Properties predicted by machine learning for known or invented materials:

| formula | symmetry | functional | formation energy from the elements [eV per atom] |
|---|---|---|---|
| Y8Al2Sn | Immm, orthorhombic | ML-r²SCAN | -0.3 |
| RhMn2GaC2 | P222_1, orthorhombic | ML-r²SCAN | -0.1 |
| Pd9AgSb2 | P4/mmm, tetragonal | ML-r²SCAN | -0.3 |
| Ni2AsS2 | P6_3/mmc, hexagonal | ML-r2SCAN+rVV10 | -0.4 |